Neural-network predictions for known or invented materials

[ML-DFT-r2SCAN] LaIr4B4 (P4_2/n): largest principal plasma frequency = 3.47 eV
[ML-DFT-r2SCAN] Mg5Rh2Ag (P4/mmm): inverse volume compressibility = 78 GPa
[ML-DFT-r2SCAN] ZrSc12Al2In2Ag5 (Cmcm): reflectance at 633 nm = 52.0 %
[ML-DFT-r2SCAN] K2GeTeO6 (R3): formation energy E_f calculated with spin–orbit coupling (SOC) = -1.66 eV atom⁻¹
[ML-DFT-r2SCAN] NdTiNbO6 (P2_1/c): density of states effective mass for electrons = 6.6 m_e
[ML-DFT-r2SCAN] Mg2Zn (Fd-3m): elastic constant C12 = 32 GPa
[ML-DFT-r2SCAN] Zn4Pd2Ir (R-3m): ε″ (interband, 0.5 eV) = 51
[ML-DFT-r2SCAN] CaZn2Ga (Amm2): interband ε2 averaged over 800–2500 nm = 37.2
[ML-r2SCANh] CaSiGe2IrO9 (Pnma): predicted minimum direct energy gap = 1.46 eV
[ML-r2SCAN+U+rVV10] ferric iodide (FeI3) (R-3), (10-14) surface plane, from the bulk band edges: electron affinity = 5.34 eV
[ML-r2SCAN with HSE06's shift] amorphous Zn83Cu17 oxide (remark: a learned potential made the glass; this method failed a lab check): refractive index at a wavelength of 633 nm = 2.117
[ML-r2SCAN+U] LuCo8O4(PO4)3F4 (P1): predicted minimum direct energy gap = 2.49 eV
[ML-r2SCAN + spin-orbit coupling] SrBiF5 (Pbcm): valence-band linear Rashba/Dresselhaus spin-splitting coefficient = 0.0000 eV Å
[ML-DFT-r2SCAN] Zr4Ta2Nb2W (P-1): hyperbolic window width = 0.000 eV
[ML-HSE06 + spin-orbit coupling] InxGa1−xSb (x = 0.6875)/MgS0.0625Se0.4375Te0.5 heterojunction, (001) orientation, at the in-plane lattice constant of InP: predicted band gap Eg of MgS0.0625Se0.4375Te0.5 = 2.62 eV
[ML-DFT-r2SCAN] Y4Fe4Cu (C2/m): average volume per atom = 20.1 Å³/atom